Approximate values from a learned model:

| compound | symmetry | method | atomisation energy per atom including spin-orbit effects [eV atom⁻¹] |
|---|---|---|---|
| Sr5Ir2Sb | #140 | ML-DFT (r2SCAN) | 3.59 |
| La3ZrO | P-1 | ML-r²SCAN+rVV10 | 5.35 |